Machine-learning estimates, not calculations

3C-GaP, complex of C on the Ga site and a vacant P site by ML-HSE06 (remark: shallow levels aren't counted) => transition level below conduction band (+2/+1) 1.32 eV